Estimates for ideal, clean interfaces

[ML-estimated r2SCAN+rVV10] P-3m1 Ti2O(10-10) on P63/mmc RhTe(10-10): work of separation = 3.58 J m-2
[ML-estimated r2SCAN+rVV10] Ta(110)/quartz-structured SiO2(0001) interface (remark: this method failed a lab check: a work of adhesion's change between two substrates): work of separation = 0.24 J m-2
[ML-estimated r2SCAN+rVV10] cubic ZnSe(110)/cubic Ba2MgWO6(110) interface: work of separation = 0.67 J m-2
[ML-estimated r2SCAN+rVV10] P-6m2 WC(10-10) on Fm-3m LaN(100) (remark: this method failed a lab check: work of separation): work of separation = 1.77 J m-2
[ML-estimated r2SCAN+rVV10] cubic SrPd2(100)/hexagonal Al5C3N(0001) interface (remark: this method failed a lab check: work of separation): work of separation = 1.73 J m-2
[ML-estimated r2SCAN+rVV10] 3C-Ag(111)/orthorhombic Ca2Si(011) interface (remark: this method failed a lab check: work of separation): work of separation = 1.37 J m-2
[ML-estimated r2SCAN+rVV10] Fm-3m NbN(100) on I-42d CuInS2(110) (remark: this method failed a lab check: work of separation): work of separation = 1.16 J m-2
[ML-estimated r2SCAN+rVV10] orthorhombic BiInO3(110)/tetragonal CaHCl(001) interface: work of separation = 0.3 J m-2
[ML-estimated r2SCAN+rVV10] cubic V3Ge(110)/cubic NiAl(110) interface: work of separation = 4.25 J m-2
[ML-estimated r2SCAN+rVV10] P6/mmm ScB2(10-11) on Cmcm Fe3Al2Si4(001): work of separation = 3.64 J m-2
[ML-estimated r2SCAN+rVV10] P4/mbm Nb3Si2(100) on Pnma SrGd2O4(001) (remark: this method failed a lab check: work of separation): work of separation = 2.01 J m-2
[ML-estimated r2SCAN+rVV10] face-centered cubic Rh(111)/orthorhombic PtSi(011) interface: work of separation = 3.8 J m-2
[ML-estimated r2SCAN+rVV10] α-BaCu2Se2(101)/NaCl-type LiI(111) interface: work of separation = 0.84 J m-2
[ML-estimated r2SCAN+rVV10] M-GdNbO4(110)/trigonal Pr2O2S(01-11) interface: work of separation = 1.12 J m-2
[ML-estimated r2SCAN+rVV10] Pm-3m VIr3(100) on I4/mcm SrS2(001) (remark: this method failed a lab check: work of separation): work of separation = 3.32 J m-2
[ML-estimated r2SCAN+rVV10] monoclinic Co2Al9(001)/hexagonal Tc(10-10) interface: work of separation = 4.31 J m-2
[ML-estimated r2SCAN+rVV10] SnSe(100) (Pnma)/high-temperature BaSiO3(001) interface: work of separation = 0.5 J m-2
[ML-estimated r2SCAN+rVV10] cubic SrMg(111)/orthorhombic Ni3B(010) interface: work of separation = 2.95 J m-2
[ML-estimated r2SCAN+rVV10] orthorhombic VB(010)/hexagonal SrAs(10-10) interface (remark: this method failed a lab check: work of separation): work of separation = 2.28 J m-2
[ML-estimated r2SCAN+rVV10] cubic BaMoO3(100)/orthorhombic La3TaO7(001) interface (remark: this method failed a lab check: work of separation): work of separation = 1.76 J m-2
[ML-estimated r2SCAN+rVV10] rhombohedral NiS(10-11)/hexagonal NbN(10-10) interface: work of separation = 0.96 J m-2
[ML-estimated r2SCAN+rVV10] trigonal HfTe2(0001)/rhombohedral SmSI(0001) interface (remark: this method failed a lab check: work of separation): work of separation = 0.18 J m-2
[ML-estimated r2SCAN+rVV10] tetragonal CoSn2(110)/hexagonal YCu5(11-21) interface: work of separation = 2.51 J m-2
[ML-estimated r2SCAN+rVV10] orthorhombic SrGd2O4(100)/orthorhombic K2PtS2(011) interface: work of separation = 0.77 J m-2